ML estimates for materials that may not exist (not simulated directly).

formula & space group & case & method & remark & result \\
\hline
crystalline HfC/HfSiO$_4$ gate stack & - & - & ML-r2SCAN meta-GGA & a learned potential made the glass & unrelaxed W$_{sep}$ 1.2 J/m^2 \\
Sr3AcO4F & P-1 & (11-1) surface, from the bulk band edges & ML-HSE06 hybrid DFT & - & ionization energy 4.6 eV \\
amorphous Hf0.7Zr0.3O2 on GaN & - & - & ML-r²SCAN with hybrid band edges & a learned potential made the glass; this method failed a lab check & conduction-edge offset (insulator relative to the semiconductor) 1.7 eV \\
Ta$_2$Ti$_3$N$_4$ & P-3m1, trigonal & (01-13) face & an ML model of the study of adsorption in HSE06 (starting from r²SCAN's structures) & - & energy of adsorption of OH from the Heyd–Scuseria–Ernzerhof (HSE06) functional -2.2 eV \\
Ti$_5$NbN$_4$ & Pmmm, orthorhombic & - & ML-r2SCAN meta-GGA & - & E$_{form}$ -1.6 eV/atom \\
Ba$_x$Sr$_{1-x}$TiO$_3$ (x = 0.5)/SrGeO$_3$ heterostructure on SrHf$_{0.5}$Sn$_{0.5}$O$_3$(001) & - & - & an ML model of a dielectric-dependent hybrid + SOC & this method failed a lab check & CBO (second layer − the first layer) -1.2 eV \\
Pnma PbBr2(001) on I-42d AgAlSe2(103) & - & - & ML-r²SCAN+rVV10 with HSE06 band edges & - & VBO (film − the substrate) -1.3 eV \\
Sr$_2$GeS$_4$ & P2$_1$/m, monoclinic & - & ML-r²SCANh & - & electronic contribution to the dielectric constant 4.5 \\
Fm-3m LaTe(100) on P4/nmm NaMgAs(001) & - & - & ML-r²SCAN+rVV10 with HSE06 band edges & this method failed a lab check & barrier height Φ$_{Bn}$ 0.2 eV \\
IrScP₂(001) surface & Cmcm & - & ML-r²SCAN+rVV10 & - & work function Φ 4.6 eV \\
V2W2Ru & I4/mmm & - & ML-r2SCAN meta-GGA & - & E$_{form}$ -0.2 eV/atom \\
RhRu$_2$O$_6$ & P4$_2$/mnm, tetragonal & neutral oxygen monovacancy, O-rich & ML-r2SCAN meta-GGA & - & formation energy E$_f$ 3.5 eV \\
amorphous SiO$_2$–HfO$_2$ dielectric stack incorporating a layer of Be–U–O with cation fractions of 75% Be and 25% U & - & - & ML-r2SCAN meta-GGA & a learned potential made the glass; this method failed a lab check; the HfO2 is largely crystalline & threshold voltage shift 0.04 V \\
TiN (001)/B-terminated NbB$_2$ (0001) (aluminium diboride type) & - & - & ML-r²SCAN+rVV10 & this method failed a lab check & ideal work of separation 2.3 J/m^2 \\
YSi (111)/InGaAs$_2$ (100) [zincblende (110)], lattice match 4 & - & - & ML-r²SCAN+rVV10 with HSE06 band edges & this method failed a lab check & barrier height Φ$_{Bn}$ 0.0 eV \\
CsB3Se5 & P21/c & (100) surface & ML-r2SCAN meta-GGA & - & ionization energy 4.7 eV \\
TlSrPO$_4$ & Pnma, orthorhombic & - & ML-r2SCAN meta-GGA & - & E$_{form}$ -2.6 eV/atom \\
Pd2Ge on GaP(001) & - & - & ML-r²SCAN with HSE06 band edges & this method failed a lab check & barrier height Φ$_{Bn}$ 1.3 eV \\
BaZrO$_3$ (100) covered by hexagonal BN (0001) & - & - & ML-r²SCAN+rVV10 with HSE06 band edges & - & VBO (film − the substrate) -0.3 eV \\
KCl (110) deposited on Ti$_3$O (10-10) & - & - & ML-r²SCAN+rVV10 & this method failed a lab check & ideal work of separation 0.9 J/m^2 \\
In$_{0.375}$Ga$_{0.625}$As$_{0.3125}$Sb$_{0.6875}$/In$_{0.5}$Al$_{0.4375}$Ga$_{0.0625}$P heterostructure on GaAs(001) & - & - & ML-HSE06 + SOC & this method failed a lab check & VBO (first layer − the second layer) 1.7 eV \\
glassy Si$_5$Se$_{76}$Te$_{19}$ & - & - & ML-r2SCAN meta-GGA & a learned potential made the glass & low-frequency dielectric constant 13 \\
CuHg$_2$InS$_4$ & Pmn2$_1$, orthorhombic & hydrogen at an interstitial site & ML-HSE06 hybrid DFT & further charges may be stable & transition level ε(1+/0) measured from the VBM 0.7 eV \\
Na$_2$UHfN$_4$ & Fmm2, orthorhombic & neutral nitrogen monovacancy, N-rich & ML-r²SCAN+rVV10 & - & formation energy E$_f$ 2.6 eV \\